Task: estimate the ML-r2SCAN with HSE06 band edges result for a native Zn interstitial in triclinic Zr8Zn8S3O21 (space group P1) (at the defect's most favorable μ limit) (remark: further charges may be stable).
Answer: defect formation enthalpy with the Fermi energy at midgap 1.19 eV

Task: estimate the ML-r2SCAN+rVV10 with HSE06 band edges result for As on the Se site in monoclinic Rb2Ag2NpSe4 (space group C2/m) (at the defect's most favorable μ limit) (remark: further charges may be stable).
Answer: defect formation enthalpy with the Fermi energy at midgap 1.01 eV

Task: estimate the ML model of the study of a defect (r2SCAN, against HSE06's band edges) result for Si on As's site in K8SrMg6ZnAs8 (space group Fdd2) (remark: further charges may be stable).
Answer: defect formation energy at mid-gap under the most favorable growth conditions 1.11 eV

Task: estimate the ML model of the study of a defect (r2SCAN+rVV10, against HSE06's band edges) result for P on As's site in IrAsS (space group P213) (remark: further charges may be stable).
Answer: defect formation energy at mid-gap under the most favorable growth conditions 0.16 eV

Task: estimate the ML-r2SCAN+rVV10 with HSE06 band edges result for N on O's site in MgMoTeO6 (space group P21212) (in the growth that favours it most) (remark: further charges may be stable).
Answer: defect formation enthalpy with the Fermi energy at midgap 3.33 eV

Q: What does an ML model of the study of a defect (r2SCAN, against HSE06's band edges) give for vanadium on the Mg site in orthorhombic Sr2MgSb2 (space group Cmc2_1) (remark: further charges may be stable)?
A: The defect formation energy at mid-gap under the most favorable growth conditions is 0.86 eV.

Task: estimate the ML-r2SCAN+rVV10 with HSE06 band edges result for antisite Te on the Cd sublattice in cubic ordered Hg0.25Cd0.75Te (space group P-43m) (at the defect's most favorable μ limit) (remark: further charges may be stable).
Answer: defect formation enthalpy with the Fermi energy at midgap 1.46 eV

Q: What does an ML model of the study of a defect (r2SCAN, against HSE06's band edges) give for an interstitial Cu atom in tetragonal Ba3Y2O6 (space group I4/mmm) (remark: further charges may be stable)?
A: The defect formation energy at mid-gap under the most favorable growth conditions is 1.28 eV.

Q: What does ML-r2SCAN with HSE06 band edges give for Ti on the Se site in tetragonal MnGe4Se5 (space group I4) (at the defect's most favorable μ limit) (remark: further charges may be stable)?
A: The defect formation enthalpy with the Fermi energy at midgap is 2.86 eV.

Task: estimate the ML-r2SCAN+rVV10 with HSE06 band edges result for Re on the W site in hexagonal ordered W0.875Mo0.125Se2 (space group P-6m2) (at the defect's most favorable μ limit) (remark: further charges may be stable).
Answer: defect formation enthalpy with the Fermi energy at midgap 0.72 eV

Task: estimate the ML-r2SCAN+rVV10 with HSE06 band edges result for an interstitial Na atom in cubic ordered Mg0.75Zn0.25Te (space group P-43m) (at the defect's most favorable μ limit) (remark: further charges may be stable).
Answer: defect formation enthalpy with the Fermi energy at midgap 0.43 eV

Q: What does an ML model of the study of a defect (r2SCAN, against HSE06's band edges, with one trapped carrier's self-interaction removed) give for interstitial C in Y3Ga5O12 (space group Ia-3d) (remark: further charges may be stable)?
A: The defect formation energy at mid-gap under the most favorable growth conditions is 3.96 eV.

Q: What does ML-r2SCAN with HSE06 band edges give for N on the O site in orthorhombic Ga4SnO7 (space group Pmn2_1) (at the defect's most favorable μ limit) (remark: further charges may be stable)?
A: The defect formation enthalpy with the Fermi energy at midgap is 2.17 eV.

Task: estimate the ML-r2SCAN+rVV10 with HSE06 band edges result for a Se vacancy defect in monoclinic Na3BiSc2Se6 (space group C2/m) (at the defect's most favorable μ limit) (remark: further charges may be stable).
Answer: defect formation enthalpy with the Fermi energy at midgap 1.99 eV

Q: What does ML-r2SCAN+rVV10 with HSE06 band edges give for antisite As on the Al sublattice in monoclinic KNa5AlAs3 (space group C2/m) (at the defect's most favorable μ limit) (remark: further charges may be stable)?
A: The defect formation enthalpy with the Fermi energy at midgap is 0.90 eV.

Q: What does an ML model of the study of a defect (r2SCAN, against HSE06's band edges, with one trapped carrier's self-interaction removed) give for an interstitial Na atom in orthorhombic Sc2Mo3O12 (space group Pbcn) (remark: further charges may be stable)?
A: The defect formation energy at mid-gap under the most favorable growth conditions is -0.72 eV.

Task: estimate the ML-r2SCAN+rVV10 with HSE06 band edges result for a Ga vacancy defect in rhombohedral CdGaSbTe (space group R3m) (at the defect's most favorable μ limit) (remark: further charges may be stable).
Answer: defect formation enthalpy with the Fermi energy at midgap 1.90 eV

Q: What does an ML model of the study of a defect (r2SCAN, against HSE06's band edges) give for an interstitial H atom in triclinic CuGe12Si16P3 (space group P1) (remark: further charges may be stable)?
A: The defect formation energy at mid-gap under the most favorable growth conditions is 1.24 eV.

Q: What does an ML model of the study of a defect (r2SCAN+rVV10, against HSE06's band edges) give for P on the Te site in orthorhombic ordered Hg0.25Zn0.75Te (space group Pmn2_1) (remark: further charges may be stable)?
A: The defect formation energy at mid-gap under the most favorable growth conditions is 0.36 eV.

Q: What does ML-r2SCAN with HSE06 band edges give for a native S interstitial in monoclinic BaMnFeS4 (space group C2/m) (at the defect's most favorable μ limit) (remark: further charges may be stable)?
A: The defect formation enthalpy with the Fermi energy at midgap is 0.74 eV.

Q: What does ML-r2SCAN with HSE06 band edges give for Ti on the Ta site in monoclinic YTaO4 (space group C2/c) (at the defect's most favorable μ limit) (remark: further charges may be stable)?
A: The defect formation enthalpy with the Fermi energy at midgap is -0.23 eV.

Task: estimate the ML model of the study of a defect (r2SCAN+rVV10, against HSE06's band edges) result for interstitial H in Ge2TeSe (space group Pm) (remark: further charges may be stable).
Answer: defect formation energy at mid-gap under the most favorable growth conditions 1.33 eV

Q: What does ML-r2SCAN with HSE06 band edges give for F on the O site in thortveitite-type In2Si2O7 (at the defect's most favorable μ limit) (remark: further charges may be stable)?
A: The defect formation enthalpy with the Fermi energy at midgap is -0.43 eV.

Q: What does ML-r2SCAN with HSE06 band edges give for antisite Mn on the Sn sublattice in orthorhombic MnSn2O3 (space group Pnma) (at the defect's most favorable μ limit) (remark: further charges may be stable)?
A: The defect formation enthalpy with the Fermi energy at midgap is 0.71 eV.